Task: estimate the ML-r2SCAN+U result for K3VF8 in P1, #1.
Answer: bulk modulus 23.6 GPa

Task: estimate the ML-HSE06 result for PbGaIO6 in P312, #149.
Answer: predicted band gap 3.19 eV